Calculated results with some random noise added

approximate HSE06 predicts that Ga on Al's site next to Ga on Al's site in theta-Al2O3 has a binding energy with the Fermi level at mid-gap of -0.21 eV. approximate HSE06 predicts that a V_La vacancy beside a N atom occupying an O site in A-La2O3 has a binding energy (positive if they attract) (N_O(0) + v_La(-3) → N_O–v_La(-3)) of 0.13 eV. approximate HSE06 predicts that substitutional F on the O sublattice next to Y at a Hf site in baddeleyite-type HfO2 has a reaction energy gain for F_O(+1) + Y_Hf(-1) → F_O–Y_Hf(0) of 0.37 eV. approximate HSE06 gives the B_Si-Mg_Si pair in 4H-SiC (remark: B_Si–Mg_Si can rearrange into a lower defect) a binding energy of the pair in charge state -3 of -0.51 eV. approximate r2SCAN predicts that Zn substituting Sc and migrating via a Sc vacancy [-4] in bixbyite Sc2O3 (remark: The guest and the vacancy have formal charges of one sign, so they may repel, and be kept together only by the definition) has a hopping barrier for long-range diffusion (in all three dimensions) of 2.5 eV. approximate HSE06 predicts that the P-on-Si substitution directly beside a single F atom replacing O in hafnon, HfSiO4 has a binding energy (positive if they attract) (F_O(+1) + P_Si(+1) → F_O–P_Si(+2)) of -1.34 eV. approximate HSE06 gives the Si-on-Ga substitution and the N vacancy side by side in wurtzite GaN (P63mc) (remark: Si_Ga–v_N(+4) may not be converged) a binding energy when E_F lies at the valence band's top of -1.56 eV. approximate HSE06 gives a nearest-neighbor pair of magnesium replacing a zirconium atom and germanium on the zirconium site in monoclinic ZrO2 (P21/c) a binding energy (Fermi level at mid-gap) of 0.09 eV. approximate HSE06 gives substitutional F on the O site next to P at a site normally held by Si in Si2N2O (Cmc21) a ε(+1/0) referenced to the valence band edge of 2 eV. approximate HSE06 gives tin at a silicon site paired with a V_Si vacancy in silicon a fixed-charge binding energy for Sn_Si(0) + v_Si(-1) → Sn_Si–v_Si(-1) of 1.08 eV. approximate r2SCAN predicts that C on interstitial sites in the -2 charge state in wurtzite AlN (remark: In r2SCAN a form with the displaced host atom further from the guest, or the host further rearranged, lies up to 0.1 eV below the lowest compact form) has a migration barrier (in all three dimensions) of 1.82 eV. approximate HSE06 predicts that the Ti-on-Hf substitution in the first coordination shell of H at an interstitial site in HfZrO4 (Pc) (an ordered alloy) has a defect-pair binding energy for Ti_Hf(-2) + H_i(-1) → Ti_Hf–H_i(-3) of 0.18 eV. approximate r2SCAN gives La migration by the interstitial mechanism in BeO (P63mc) (wurtzite, charge +3) an energy barrier for diffusion (excluding formation) (in all three dimensions) of 3.08 eV. approximate HSE06 predicts that vacancy-mediated Sc_Ti (V_Ti partner), q = -5 in TiO2 (anatase) (remark: The guest and the vacancy have formal charges of one sign, so they may repel, and be kept together only by the definition) has a migration enthalpy (within the (1 0 -1) plane) of 2.69 eV. approximate r2SCAN predicts that O on F moving with a neighbouring V_F, q = 0 in CaF2 (Fm-3m) (fluorite-type) has a migration barrier (in all three dimensions) of 0.76 eV. approximate HSE06 predicts that a vacancy on the Ga site paired with an extra, interstitial H atom in crystalline InGaZnO4, with Ga and Zn ordered in rows (remark: the host may rearrange around v_Ga–H_i(0); the host may rearrange around v_Ga(0); v_Ga can rearrange into a lower defect) has a binding energy for all-neutral constituents of 2.98 eV. approximate r2SCAN gives P_N + V_N complex carrying total charge +1 in BN (P63/mmc) (hexagonal) a kinetic barrier to long-range diffusion (within the (0 0 1) plane) of 5.25 eV. approximate HSE06 predicts that O on the As site next to Si replacing an Al atom in zinc-blende AlAs (F-43m) has a complex binding energy, O_As(+1) + Si_Al(+1) → O_As–Si_Al(+2) of -0.68 eV. approximate HSE06 gives fluorine in place of one oxygen atom next to a vacancy on the oxygen site in alpha-quartz SiO2 (P3221) a transition level below conduction band (+1/0) of 3.13 eV. approximate HSE06 predicts that C occupying one Si site immediately neighbouring the Ti-on-Si substitution in beta-Si3N4 has a binding energy (attraction positive) for C_Si(+1) + Ti_Si(0) → C_Si–Ti_Si(+1) of 0.46 eV. approximate HSE06 gives substitutional Si on the Y site adjacent to Si substituting for Y in bixbyite Y2O3 an energy of the +3/+2 transition above the valence band top of 0.49 eV. approximate HSE06 predicts that Si on In's site next to a vacancy of In in bixbyite In2O3 (Ia-3) has a binding energy of the pair in charge state -2 of 1.99 eV. approximate HSE06 predicts that C on Ge's site next to a vacancy of Ge in diamond-cubic Ge has a binding energy for all-neutral constituents of 0.15 eV. approximate HSE06 gives a complex of Ga at a site normally held by As and interstitial H at nearest-neighbour separation in zinc-blende GaAs a binding energy (positive if they attract) (Ga_As(-1) + H_i(+1) → Ga_As–H_i(0)) of 1.32 eV. approximate r2SCAN predicts that Ga(Ti) diffusing via V(Ti) in TiN (rock-salt) (remark: The lowest form has the vacancy as far from the guest as the definition allows, so they may repel, and be kept together only by the definition) has a hopping barrier for long-range diffusion (in all three dimensions) of 4.24 eV.